Predictions of a model fitted to DFT:

ML-HSE06 predicts that the (10-12) surface of HgIrF6 (P-31c) (from the bulk band edges) has a conduction band minimum below the vacuum level of 6.68 eV.

ML-r²SCAN predicts that a triclinic KScF₆(010) slab (No. 2) (from the bulk band edges) has a conduction band minimum below the vacuum level of 6.69 eV.

ML-r2SCAN+rVV10 predicts that an orthorhombic Sr₃VP₃O(001) slab (No. 62) (from the bulk band edges) has a conduction band minimum below the vacuum level of 2.33 eV.

ML-HSE06 predicts that the (010) surface of MgP5 (P21/m) (from the bulk band edges) has a conduction band minimum below the vacuum level of 3.98 eV.